# A fitted model's guesses for real and hypothetical materials

According to ML-r2SCAN+rVV10 with HSE06 band edges, the orthorhombic CuSbS2(001)/cubic HfO2(111) heterojunction has an Ev(CuSbS2) - Ev(HfO2) of 2.4 eV.

At the ML-r2SCAN+rVV10 with HSE06 band edges level, the tetragonal TmOI(001)/cubic GaP(110) heterojunction (remark: 4f levels left out) shows an Ev(TmOI) - Ev(GaP) of -1.0 eV.

According to ML-r2SCAN+rVV10 with HSE06 band edges, the monoclinic Ba2ZnO3(001)/β-Zr2N2S(0001) heterojunction has an Ev(Ba2ZnO3) - Ev(Zr2N2S) of -1.8 eV.

According to ML-r2SCAN+rVV10 with HSE06 band edges, the C54 RuAl2(001)/tetragonal Ba2ZrO4(001) heterojunction has an Ev(RuAl2) - Ev(Ba2ZrO4) of 3.8 eV.

According to ML-r2SCAN+rVV10 with HSE06 band edges, the cubic IrP3(110)/cubic HfO2(110) heterojunction, coincidence cell 2 has an Ev(IrP3) - Ev(HfO2) of 4.0 eV.

According to ML-r2SCAN+rVV10 with HSE06 band edges, the tetragonal InGaP2(100) [zincblende (110)]/hexagonal LiO(11-20) heterojunction has an Ev(InGaP2) - Ev(LiO) of 2.0 eV.

At the ML-r2SCAN+rVV10 with HSE06 band edges level, the trigonal HfS2(0001)/cubic CaSe(100) heterojunction, coincidence cell 2 shows an Ev(HfS2) - Ev(CaSe) of -1.4 eV.

According to ML-r2SCAN+rVV10 with HSE06 band edges, the monoclinic Cu2SiSe3(010)/tetragonal BiOF(001) heterojunction has an Ev(Cu2SiSe3) - Ev(BiOF) of 3.3 eV.

According to ML-r2SCAN+rVV10 with HSE06 band edges, the orthorhombic PbO(100)/tetragonal AgAlSe2(110) heterojunction, coincidence cell 2 has an Ev(PbO) - Ev(AgAlSe2) of 0.7 eV.

According to ML-r2SCAN+rVV10 with HSE06 band edges, the hexagonal GaS(0001)/palmierite-type Sr3V2O8(0001) heterojunction has an Ev(GaS) - Ev(Sr3V2O8) of -0.4 eV.

According to ML-r2SCAN+rVV10 with HSE06 band edges, P-3m1 Hf2N2S(01-11) on I-42m Cu2HgSiTe4(001) has an Ev(Hf2N2S) - Ev(Cu2HgSiTe4) of -0.9 eV.

At the ML-r2SCAN+rVV10 with HSE06 band edges level, Fm-3m PbTe(110) on P42/nmc ZrO2(001), fit 2 shows an Ev(PbTe) - Ev(ZrO2) of 3.7 eV.

According to ML-r2SCAN+rVV10 with HSE06 band edges, the cubic ThO2(111)/cubic C(111) heterojunction, coincidence cell 2 has an Ev(ThO2) - Ev(C) of -1.7 eV.

According to ML-r2SCAN+rVV10 with HSE06 band edges, Pmc21 AlGaN2(010) [wurtzite (10-10)] on P4/nmm Bi2OS2(001) has an Ev(AlGaN2) - Ev(Bi2OS2) of -1.0 eV.

According to ML-r2SCAN+rVV10 with HSE06 band edges, the pyrochlore-type La2Zr2O7(110)/orthorhombic GeSe(100) heterojunction has an Ev(La2Zr2O7) - Ev(GeSe) of -2.9 eV.

At the ML-r2SCAN+rVV10 with HSE06 band edges level, R-3m Cs2O(0001) on I4/mcm SrS2(112) shows an Ev(Cs2O) - Ev(SrS2) of 1.1 eV.